Estimated by a model fitted to DFT

We ran ML-estimated HSE06 on the first-neighbour pair formed by a single H interstitial and the Ca-on-C substitution in 4H-SiC (remark: shallow levels aren't counted) and found that its +2/+1 level, VBM-referenced is 0.55 eV.
We ran ML-estimated HSE06 on Sc at a Si site paired with interstitial H in α-quartz SiO2 (remark: shallow levels aren't counted) and found that its ε(+1/0) referenced to the valence band edge is 0.52 eV.
When Cd at a site normally held by Y and substitutional C on the Y site on neighbouring sites in bixbyite Y2O3 is calculated with ML-predicted HSE06 (remark: shallow levels aren't counted), the +4/+3 level, VBM-referenced is 0.06 eV.
When a Be atom at an interstitial site beside a Nb_Al substitution in wurtzite AlN is calculated with ML-HSE06 (remark: shallow levels aren't counted), the position of the +2/+1 level above the VBM is 3.35 eV.